Machine-learning estimates, not calculations

With estimated DFT-HSE06, we obtain for interstitial vanadium diffusion in β-N4Si3 in P63/m, No. 176 (q=0) a migration barrier of 0.69 eV.
Calculations on vanadium hopping between interstitial positions in Si (silicon) (q = +1) with ML-HSE06 yield a migration barrier of 1.18 eV.
Calculations on diffusing Cd interstitials with charge 0 in zinc-blende GaAs with ML-predicted r2SCAN yield a migration barrier of 0.82 eV.
Calculations on the +1 state of interstitially diffusing Bi in ZrO2 in P42/nmc (tetragonal) with ML-r2SCAN yield an energy barrier for diffusion (excluding formation) of 1.4 eV.
Calculations on the interstitial N atom in charge state +3 in θ-Al2O3 with ML-r2SCAN yield a migration barrier of 1.01 eV.
Calculations on the Ni interstitial with charge +2 in BAs (zinc-blende) with ML-estimated HSE06 yield a migration barrier of 1.77 eV.
Calculations on migration of interstitial W in GeO2 in P42/mnm (rutile, charge +2) with ML-r2SCAN yield a migration enthalpy of 2.03 eV.
Calculations on Fe_Mg with a neighbouring V_Mg with charge +1 in MgO (rock-salt) with ML-predicted r2SCAN yield a rate-limiting migration barrier of 2.84 eV.
With estimated r2SCAN, we obtain for Re(Si) diffusing via V(Si) in CoSi2 in Fm-3m (fluorite-type) a migration energy of 2.33 eV.
Calculations on interstitially diffusing Pd [+2] in germanium with estimated r2SCAN yield a migration barrier of 0.44 eV.
Calculations on In atom at an interstitial site carrying total charge +1 in SnO in P4/nmm (tetragonal) with estimated HSE06 yield an activation energy for migration of 0.63 eV.
With ML-predicted HSE06, we obtain for interstitially diffusing Cr [+2] in zinc-blende CdTe a migration energy of 0.58 eV.
Calculations on the +3 state of the interstitial Fe atom in rhombohedral LiTaO3 with ML-predicted r2SCAN yield an energy barrier for diffusion (excluding formation) of 2.24 eV.
With estimated HSE06, we obtain for interstitial In with charge +3 in Cu2O in Pn-3m (cuprite) an activation energy for migration of 0.76 eV.
With ML-HSE06, we obtain for S substituting Te and migrating via a Te vacancy with charge +2 in ZnTe (zinc-blende) a migration barrier of 1.44 eV.
With ML-predicted HSE06, we obtain for W atom at an interstitial site in the +2 charge state in diamond a migration energy of 3.63 eV.
With ML-estimated HSE06, we obtain for the -1 state of As_O with a neighbouring V_O in Y2O3 in Ia-3 (bixbyite) a diffusion barrier of 3.01 eV.
Calculations on interstitial H with charge -1 in TiO2 in P42/mnm (rutile) with ML-estimated HSE06 yield a kinetic barrier to long-range diffusion of 0.85 eV.
With ML-predicted HSE06, we obtain for interstitial Cr atoms with charge +3 in SiO2 (α-quartz) a migration barrier of 0.46 eV.
With estimated HSE06, we obtain for Si migration by the interstitial mechanism in WSe2 in P63/mmc (bulk 2H, charge +2) a migration barrier of 1.26 eV.
Calculations on vanadium migration by the interstitial mechanism in ZnO in P63mc (wurtzite, charge +4) with ML-predicted r²SCAN yield a migration barrier of 1.38 eV.
Calculations on vacancy-mediated S_Si (V_Si partner) in charge state -1 in SiC (3C) with ML-r2SCAN yield a diffusion barrier of 4.22 eV.
With ML-predicted r2SCAN, we obtain for Bi migration by the interstitial mechanism in BN in P63/mmc (hexagonal, charge +1) a migration enthalpy of 0.34 eV.
With ML-estimated r2SCAN, we obtain for Hf atom at an interstitial site in the +2 charge state in WS2 in P63/mmc (bulk 2H) an energy barrier for diffusion (excluding formation) of 1.46 eV.
With ML-predicted HSE06, we obtain for the Ta_Ca–V_Ca complex with charge -2 in fluorite CaF2 a migration barrier of 2.41 eV.
With estimated r2SCAN, we obtain for the F_O-V_O pair carrying total charge +1 in tetragonal SrTiO3 a migration barrier of 1.73 eV.
Calculations on Ta(i) in charge state 0 in GaSb in F-43m (zinc-blende) with surrogate r2SCAN yield a migration enthalpy of 1.37 eV.
Calculations on the +1 state of mobile interstitial Fe in ZnSe (zinc-blende) with ML-predicted HSE06 yield a kinetic barrier to long-range diffusion of 0.38 eV.
Calculations on As migration by the vacancy mechanism in Sc2O3 in Ia-3 (bixbyite, on Sc's site, paired with a vacancy of Sc, charge -1) with estimated HSE06 yield an energy barrier for diffusion (excluding formation) of 2.66 eV.
Calculations on tungsten migration by the interstitial mechanism in HfO2 in Pca21 (polar orthorhombic, charge 0) with surrogate r2SCAN yield a diffusion barrier of 2.31 eV.
With ML-r2SCAN, we obtain for Zn hopping via vacancies in TaN in P-6m2 (WC-type, on N's site, paired with a vacancy of N) a long-range migration barrier of 4.73 eV.
Calculations on Ta(i) in the +1 charge state in SnO2 in P42/mnm (rutile) with estimated r2SCAN yield a rate-limiting migration barrier of 1.5 eV.